# Predictions of a model fitted to DFT for real and hypothetical materials (not calculations)

Th6BBi2 (space group No. 189) was studied in ML-DFT (r2SCAN), where its reflectance at the dip minimum equals 50.6 %.

Within ML-DFT (r2SCAN), Ba2Ag4Cd5 (space group No. 69) is found to have a perceptual lightness L* of 84.1.

Within ML-DFT (r2SCAN), Zn21Ga2Ir12Pd5Ru2 (space group No. 123) is found to have a perceptual lightness L* of 78.0.

ScSe(100) [Fm-3m] with a ScAlN2(100) [Pmc2_1] [wurtzite (11-20)] overlayer was studied in ML-r2SCAN+rVV10, where its smallest cross-interface atomic separation equals 2.08 angstrom.